Estimates, from a fitted model

# ML-estimated band gap [eV]; ML-estimated melting point [kelvin]; ML-estimated static dielectric constant; ML-estimated Debye temperature [kelvins]
Rb0.06Tl1.94InGaSe4: 1.61 1000 22.3 160
Ga2SnSiO6: 3.73 1300 11.5 400
K4GaAsO6: 4.32 1200 7.8 310
La2Co2O5: 1.69 1800 26.2 370
CsRb2Hf6Fe3Sb2: 0.50 1400 15.4 170
CsGdTe5Se3O18: 3.78 970 15.1 240
Pb3CN5: 1.88 910 25.5 190
Na2Ta11.25Nb3.75O32: 0.68 2000 30.0 430
MgCrH2O5: 2.76 850 6.3 440
YbCa2N2: 1.25 1800 22.6 380
YLuO3 (space group P63cm): 5.41 2600 12.6 430
Nb0.08Te2Mo0.92: 0.82 1400 17.9 200
LiMgP0.42V0.58O4: 3.59 1400 8.1 620
CsLaSiSe4: 3.04 1300 10.6 170
La5P2S9Br3: 3.00 1400 12.9 240
Cu0.2Ni0.8PS: 0.72 1100 14.5 410
Na2BeI4 (space group Pnma): 4.93 640 6.0 130
Cu0.45Ag1.35Se: 0.62 1000 18.0 160
Cs5Bi0.85Sb0.15P4Se12: 1.82 830 9.6 130
Ba3Sm2(PSe4)4: 2.19 1200 11.8 190
LiTa0.02Nb0.98O3: 3.89 1500 40.9 530
LiEuSiS4: 1.99 1200 10.5 270
Sc0.424In0.106Ga0.37Al0.1As: 0.93 1300 20.6 300
AgCs7O16W4 (space group P63mc): 3.75 1100 8.6 180